Machine-learning estimates for possibly hypothetical materials (not calculations):

## junction between AlGaAs (Al content 50%) and ZnSe on a (001) GaP substrate
ML-HSE06 + spin-orbit coupling results
remark: this method failed a lab check
CBO (ZnSe − Al0.5Ga0.5As): 0.0 eV

## In0.875Al0.125As/In0.75Ga0.25As0.5625Sb0.4375 on GaSb(110)
ML-HSE06 + spin-orbit coupling results
remark: this method failed a lab check
CBO (In0.75Ga0.25As0.5625Sb0.4375 − In0.875Al0.125As): 0.2 eV

## junction between In0.75Al0.1875Ga0.0625As0.75Sb0.25 and CdMgSe (Cd content 43.75%) on a (001) InP substrate
ML-HSE06 + spin-orbit coupling results
remark: this method failed a lab check
CBO (Cd0.4375Mg0.5625Se − In0.75Al0.1875Ga0.0625As0.75Sb0.25): 0.3 eV

## In0.5625Ga0.4375As/AlAs on InP(001)
ML-HSE06 + spin-orbit coupling results
remark: this method failed a lab check
CBO (AlAs − In0.5625Ga0.4375As): 0.6 eV

## MgSe/In0.8125Al0.1875As0.75P0.25 on GaSb(001)
ML-HSE06 + spin-orbit coupling results
remark: this method failed a lab check
CBO (In0.8125Al0.1875As0.75P0.25 − MgSe): -1.0 eV

## junction between ZnSeTe (Te content 31.25%) and GaAsP (P content 18.75%) on a (001) GaAs substrate
ML-HSE06 + spin-orbit coupling results
remark: this method failed a lab check
CBO (GaAs0.8125P0.1875 − ZnSe0.6875Te0.3125): -0.1 eV

## junction between In0.1875Al0.375Ga0.4375As and GaAsP (P content 62.5%) on a (001) InP substrate
ML-HSE06 + spin-orbit coupling results
remark: this method failed a lab check
CBO (GaAs0.375P0.625 − In0.1875Al0.375Ga0.4375As): 0.0 eV

## In0.875Al0.125As0.5625P0.4375/GaSb on InAs0.8125Sb0.1875(001)
ML-HSE06 + spin-orbit coupling results
remark: this method failed a lab check
CBO (GaSb − In0.875Al0.125As0.5625P0.4375): 0.5 eV

## junction between AlAsSb (Sb content 50%) and AlSb on a (001) InP substrate
ML-HSE06 + spin-orbit coupling results
remark: this method failed a lab check
CBO (AlSb − AlAs0.5Sb0.5): 0.0 eV

## In0.25Ga0.75As0.1875P0.8125/In0.375Ga0.625P on GaAs(001)
ML-HSE06 + spin-orbit coupling results
remark: this method failed a lab check
CBO (In0.375Ga0.625P − In0.25Ga0.75As0.1875P0.8125): 0.0 eV

## junction between InAlAs (In content 25%) and InGaAs (In content 31.25%) on a (001) GaAs substrate
ML-HSE06 + spin-orbit coupling results
remark: this method failed a lab check
CBO (In0.3125Ga0.6875As − In0.25Al0.75As): -0.5 eV

## junction between InAlP (In content 6.25%) and Si0.28125Ge0.59375Sn0.125 on a (001) Ge substrate
ML-HSE06 + spin-orbit coupling results
remark: this method failed a lab check
CBO (Si0.28125Ge0.59375Sn0.125 − In0.0625Al0.9375P): 0.4 eV